Estimates, from a fitted model

For each compound: ML-estimated formation energy [eV/atom]; ML-estimated thermal conductivity λ [W/(m K)]; ML-estimated volume per atom [Å³]; ML-estimated modulus of elasticity [GPa]
CRb 0.00, 2.14, 29.5, 17.8
Cs₄O₅Os -1.56, 0.89, 23.0, 31.8
PbRh₂Ti -0.52, 6.4, 15.88, 159
Ge₀.₁₈Ti₀.₈₂O₂ -3.03, 3.86, 10.70, 229
CuSiIr6 -0.19, 21.0, 13.65, 320
Gd₄P₃ -1.53, 2.71, 24.0, 103
Bi₂Co₃Li₅S₁₀ -0.83, 1.37, 19.76, 51
Pt₃Rh 0.01, 60, 14.68, 216